Formula, Functional, Remark, W_sep (unrelaxed) [J/m²]
crystalline Os3Nb on amorphous HfSiO4 with 2 O/nm² between them, ML-r2SCAN meta-GGA, a learned potential made the glass, 1.59
crystalline Ta3Hf on amorphous HfSiO4 with 7 O/nm² between them, ML-r2SCAN meta-GGA, a learned potential made the glass, 1.44
largely disordered Y on amorphous Al2O3, ML-r2SCAN meta-GGA, a learned potential made the glass, 4.57
"W3Sn in contact with amorphous Al2O3, with 7 O/nm² at the interface", ML-r2SCAN meta-GGA, a learned potential made the glass, 1.60
crystalline CuTa in contact with amorphous Al2O3, ML-r2SCAN meta-GGA, a learned potential made the glass, 2.86
FeMn in contact with amorphous SiO2, ML-r2SCAN meta-GGA, a learned potential made the glass, 1.34
Sb3Hf on amorphous ZrO2, ML-r2SCAN meta-GGA, a learned potential made the glass, 1.21
crystalline ReCu in contact with amorphous Al2O3, ML-r2SCAN meta-GGA, a learned potential made the glass, 1.67
"crystalline Hf3V in contact with amorphous Al2O3, with 7 O/nm² at the interface", ML-r2SCAN meta-GGA, a learned potential made the glass, 2.49
"crystalline Mo3Ca in contact with amorphous HfO2, with 4.5 O/nm² at the interface", ML-r2SCAN meta-GGA, a learned potential made the glass, 3.18
MoW on amorphous Al2O3, ML-r2SCAN meta-GGA, a learned potential made the glass, 2.34
crystalline Ag3Cu in contact with amorphous HfO2, ML-r2SCAN meta-GGA, a learned potential made the glass, 0.57
"W3Pd in contact with amorphous HfO2, with 2 O/nm² at the interface", ML-r2SCAN meta-GGA, a learned potential made the glass, 2.85
TiSi in contact with amorphous ZrO2, ML-r2SCAN meta-GGA, a learned potential made the glass, 2.46
crystalline Zr3MoC4 in contact with amorphous HfSiO4, ML-r2SCAN meta-GGA, a learned potential made the glass, 1.25
crystalline Nb3TaC4 on amorphous HfSiO4 with 2 O/nm² between them, ML-r2SCAN meta-GGA, a learned potential made the glass, 2.05